Within ML-r2SCAN meta-GGA, orthorhombic Mo6W5Sc (No. 71) is found to have a plasma frequency of 5.56 eV. cubic AlIrSi (No. 216) was studied in ML-r2SCAN meta-GGA, where its shear modulus equals 34.8 GPa. I-42d MgGeP2(001) on R-3m RbLuO2(0001) was studied in ML-r2SCAN+rVV10 with HSE06 band edges, where its valence offset (film less substrate) equals -0.65 eV. the junction between β-(In0.125Ga0.875)2O3 and β-(Al0.375Ga0.625)2O3 (substrate: β-Al0.75In0.5Ga0.75O3(−201)) was studied in an ML model of a dielectric-dependent hybrid with spin–orbit coupling (remark: this method failed a lab check), where its electron barrier from the first layer into the second equals 0.52 eV. Within ML-HSE06 with spin–orbit coupling, the junction between GaAs and Zn0.1875Cd0.3125Mg0.5S (substrate: AlAs(001)) (remark: this method failed a lab check) is found to have an electron barrier from the first layer into the second of 0.07 eV. Within ML-r2SCAN meta-GGA, orthorhombic Zn2Au4In (No. 65) is found to have a bulk modulus of 105 GPa. Within ML-r2SCAN meta-GGA, orthorhombic Sn2SiS3 (No. 36) is found to have a static dielectric constant of 18.0. orthorhombic Be3GePN5 (No. 69) was studied in ML-r2SCAN meta-GGA (remark: without LO-TO splitting), where its highest zone-center phonon equals 1089 cm⁻¹. Within ML-HSE06 with spin–orbit coupling, the junction between In0.375Ga0.625As0.375P0.625 and In0.1875Al0.8125As0.875P0.125 (substrate: In0.1875Ga0.8125As(001)) (remark: this method failed a lab check) is found to have an electron barrier from the first layer into the second of 0.26 eV. cubic CdZnSb2O7 (No. 227) (at 300 kelvin) was studied in ML-r2SCAN meta-GGA, where its isotopically pure lattice thermal conductivity equals 5.0 W/(m K). tetragonal SnAu4Sc (No. 99) was studied in ML-r2SCAN meta-GGA, where its formation energy equals -0.43 eV per atom. Within ML-r2SCAN+rVV10, NiAl(110)/1L WSe2 is found to have a unrelaxed work of separation of 0.57 J/m².